Estimates, from a fitted model

At 300 K, RbBaSb has an ML-estimated longitudinal speed of sound of 2.73 mm/μs.

The ML-estimated longitudinal velocity of Ag9Mn3Pr2As7 is 3.82 km/s.

Ag2S0.97Se0.03 has an ML-estimated longitudinal sound velocity of 2801 m/s at room temperature.